1. AlAsMgSe (space group R3m, No. 160), V_Mg, in the growth that favours it most: ML-r2SCAN with HSE06 band edges (remark: further charges may be stable) formation energy with Fermi level in mid gap 1.91 eV
2. stillwellite-type BLaO5Si (space group P3_1, No. 144), Zr_O, in the growth that favours it most: ML-r2SCAN with HSE06 band edges (remark: further charges may be stable) formation energy with Fermi level in mid gap 4.46 eV
3. gallium(III) nitride (GaN) (space group P6_3mc, No. 186), Si_Ga: an ML model of the study of a defect (r2SCAN, against HSE06's band edges) (remark: further charges may be stable) defect's formation energy in mid-gap, under the growth that favours it -0.62 eV
4. barium hydroxybromide (Ba(OH)Br) (space group Pnma, No. 62), N_O, in the growth that favours it most: ML-r2SCAN with HSE06 band edges (remark: further charges may be stable) formation energy with Fermi level in mid gap 3.34 eV
5. PdO2 (space group I-42d), Cl on O's site: an ML model of the study of a defect (r2SCAN, against HSE06's band edges) (remark: further charges may be stable) defect's formation energy in mid-gap, under the growth that favours it 1.93 eV
6. ordered PbHf0.5Ti0.5O3 (space group R3m, No. 160), V_Hf, in the growth that favours it most: ML-r2SCAN with HSE06 band edges (remark: further charges may be stable) formation energy with Fermi level in mid gap -0.11 eV
7. molybdenum ditelluride (MoTe2) (space group R3m, No. 160), Sb_Te, in the growth that favours it most: ML-r2SCAN+rVV10 with HSE06 band edges (remark: further charges may be stable) formation energy with Fermi level in mid gap 0.52 eV
8. BeMgSe2 (space group P3m1, No. 156), Nd_Be, in the growth that favours it most: ML-r2SCAN+rVV10 with HSE06 band edges (remark: further charges may be stable) formation energy with Fermi level in mid gap 1.19 eV
9. BiCuO2 (space group P6_3/mmc, No. 194), V_O, in the growth that favours it most: ML-r2SCAN with HSE06 band edges (remark: further charges may be stable) formation energy with Fermi level in mid gap 1.68 eV
10. ordered Cd0.25Zn0.75Se (space group P-43m, No. 215), Zn_i, in the growth that favours it most: ML-r2SCAN with HSE06 band edges (remark: further charges may be stable) formation energy with Fermi level in mid gap 1.23 eV
11. Cu2CdSiTeSe3 (space group Cm), Ho on Cd's site, in the growth that favours it most: ML-r2SCAN with HSE06 band edges (remark: further charges may be stable) formation energy with Fermi level in mid gap 1.43 eV
12. lanthanum gallium garnet (La3Ga5O12) (space group Ia-3d, No. 230), Zr_La: an ML model of the study of a defect (r2SCAN, against HSE06's band edges) (remark: further charges may be stable) defect's formation energy in mid-gap, under the growth that favours it -0.09 eV
13. KSSe2Sn (space group P-1, No. 2), H_i: an ML model of the study of a defect (r2SCAN+rVV10, against HSE06's band edges) (remark: further charges may be stable) defect's formation energy in mid-gap, under the growth that favours it 0.93 eV
14. MoSeS (space group P63mc), N on S's site, in the growth that favours it most: ML-r2SCAN+rVV10 with HSE06 band edges (remark: further charges may be stable) formation energy with Fermi level in mid gap 1.15 eV
15. Ba3S5Zr (space group I4/mcm, No. 140), V_S, in the growth that favours it most: ML-r2SCAN+rVV10 with HSE06 band edges (remark: further charges may be stable) formation energy with Fermi level in mid gap 0.06 eV
16. CaGeMg (space group Pnma, No. 62), Co_Mg, in the growth that favours it most: ML-r2SCAN with HSE06 band edges (remark: further charges may be stable) formation energy with Fermi level in mid gap 0.98 eV
17. AlBe2N4Nb (space group I-42m, No. 121), Al_Be, in the growth that favours it most: ML-r2SCAN with HSE06 band edges (remark: further charges may be stable) formation energy with Fermi level in mid gap -0.71 eV
18. HgIn4P4S (space group R3m, No. 160), Cu_In, in the growth that favours it most: ML-r2SCAN+rVV10 with HSE06 band edges (remark: further charges may be stable) formation energy with Fermi level in mid gap 1.83 eV
19. Ag2BeGeS4 (space group I-4, No. 82), Ta_Ag, in the growth that favours it most: ML-r2SCAN with HSE06 band edges (remark: further charges may be stable) formation energy with Fermi level in mid gap 3.63 eV
20. trirutile zinc antimonate, N_O, in the growth that favours it most: ML-r2SCAN with HSE06 band edges (remark: further charges may be stable) formation energy with Fermi level in mid gap 3.31 eV
21. LaTa3O9 (space group Pnma), H on O's site, in the growth that favours it most: ML-r2SCAN with HSE06 band edges (remark: further charges may be stable) formation energy with Fermi level in mid gap -0.70 eV
22. AsBi3Se6 (space group P2_1/m, No. 11), V_Se: an ML model of the study of a defect (r2SCAN+rVV10, against HSE06's band edges) (remark: further charges may be stable) defect's formation energy in mid-gap, under the growth that favours it 0.55 eV
23. Fe2O5Zr (space group C2/c, No. 15), V_Fe, in the growth that favours it most: ML-r2SCAN with HSE06 band edges (remark: further charges may be stable) formation energy with Fermi level in mid gap 2.46 eV
24. Co2Ge3S3 (space group R-3, No. 148), F_S, in the growth that favours it most: ML-r2SCAN with HSE06 band edges (remark: further charges may be stable) formation energy with Fermi level in mid gap 1.83 eV